Estimates, from a fitted model

Columns: ML-estimated shear modulus [GPa]; ML-estimated formation enthalpy [eV atom⁻¹]; ML-estimated thermal conductivity [W/m·K]
Gd2Zr5Te9O31 | 34 -2.3 1.36
Hg2SnH2O5 | 21 -1.0 1.96
InAs0.96P0.04 | 29 -0.30 13.1
ZnGa2S3O | 32 -1.2 3.30
InH2N3Se [P-1, No. 2] | 11 0.08 2.06
YSi3 | 53 -0.43 19.1
KCoCl3 [Pm-3m, No. 221] | 12 -1.6 1.33
Ba3Hf2F14 | 25 -4.2 1.88
Mg1.2Pd0.8Ir0.44Sn0.55Sb0.01 | 44 -0.60 30.5
MgIrO3 | 79 -1.7 7.5
ZnCu2B2 | 73 -0.04 39.3
ZrZnNi2Sb2 | 49 -0.60 3.04
BaEu3FeI2O5 | 30 -2.7 2.08
SmCuH3N6 | 21 -0.16 2.27
I2O7 | 24 -0.14 5.6
Mn2C3 | 90 0.16 19.5
In2Si2Sr [I4/mmm, No. 139] | 32 -0.27 4.11
Pd5Ge3 | 41 -0.54 15.7
NbV2 | 40 -0.09 14.2
SbMo5C2 | 110 -0.11 18.1
Rb2Ni2Ge5H2O14 | 33 -1.8 1.99
Ge3In2Mn3O12 [Ia-3d] | 64 -2.0 4.19
Eu0.95Si3.68Sn0.32P12 | 32 -0.39 2.89
GaSi1.8Sn0.1Ti3 | 90 -0.72 11.3
Gd2Ni3 | 33 -0.36 13.8
La2SiNi9 | 59 -0.38 15.8
Sr(HO)2 | 20 -2.0 8.1
Ba2CaSi2Te7 | 13 -1.1 0.59
Mn2GeLi2O5 | 47 -2.2 3.61
Sr3CeRhO6 | 57 -2.9 1.71
Cr2SnRu [P63/mmc] | 72 -0.08 7.5
Y0.41Pb0.59MnO3 | 76 -2.2 1.97